Estimated by a model fitted to DFT

Crystal  Symmetry  System  Theory  Result
ferroelectric orthorhombic hafnium dioxide  -  lutetium–zirconium defect pair (LuHf–ZrHf)  ML-estimated hybrid DFT (HSE06)  Eb (Lu_Hf (q = 0) + Zr_Hf (q = 0) ⇌ (Lu_Hf-Zr_Hf) (q = 0), > 0 is attractive) -0.01 eV
3C-carborundum  F-43m  carbon–platinum defect pair (CSi–PtC)  ML-estimated hybrid DFT (HSE06)  Eb (C_Si (q = 0) + Pt_C (q = -1) ⇌ (C_Si-Pt_C) (q = -1), > 0 is attractive) 2.29 eV
alpha-Al2O3  R-3c  As on O's site next to Se on O's site  estimated hybrid DFT (HSE06)  Eb (As_O (q = 0) + Se_O (q = 0) ⇌ (As_O-Se_O) (q = 0), > 0 is attractive) 0.71 eV
Si (elemental silicon)  -  chromium–nitrogen defect pair (Cr_i–N_i)  ML-estimated hybrid DFT (HSE06)  Eb (Cr_i (q = +1) + N_i (q = -1) ⇌ (Cr_i-N_i) (q = 0), > 0 is attractive) 1.89 eV